Estimated by a model fitted to DFT

| formula | theory | remark | W_sep [J m-2] |
|---|---|---|---|
| hexagonal Ti₂InN(0001)/cubic LaRh₂(100) | ML-estimated r2SCAN+rVV10 | - | 4.14 |
| I4/mcm W5Si3(110) on I4/mmm Ba2PbO4(112) | ML-estimated r2SCAN+rVV10 | this method failed a lab check: work of separation | 3.16 |
| hexagonal TiB₂(10-11)/orthorhombic YGe(010) | ML-estimated r2SCAN+rVV10 | - | 2.71 |
| Cmce Ga(001) on Pnma Ni2Si(101) | ML-estimated r2SCAN+rVV10 | - | 2.46 |
| cubic CdS(110)/cubic La₂O₃(110) | ML-estimated r2SCAN+rVV10 | - | 1.2 |
| P4/mmm FePd(001) on Amm2 BaTiO3(100) | ML-estimated r2SCAN+rVV10 | this method failed a lab check: work of separation | 2.68 |
| cubic CsPbF₃(110)/rhombohedral AlF₃(10-14) | ML-estimated r2SCAN+rVV10 | - | 1.3 |
| Fd-3m LuRh2(100) on R-3 ZnSnF6(01-12) | ML-estimated r2SCAN+rVV10 | this method failed a lab check: work of separation | 3.43 |
| antifluorite Rh₂P(110)/orthorhombic perovskite SrNbO₃(010) | ML-estimated r2SCAN+rVV10 | - | 2.14 |
| TiSi₂(010) [Fddd]/orthorhombic IrSi(101) | ML-estimated r2SCAN+rVV10 | - | 3.13 |
| tetragonal Pt₂Si(112)/orthorhombic Sc₂Te₃(001) | ML-estimated r2SCAN+rVV10 | this method failed a lab check: work of separation | 1.42 |
| hexagonal Zn(0001)/hexagonal SrPd₅(11-21) | ML-estimated r2SCAN+rVV10 | - | 2.89 |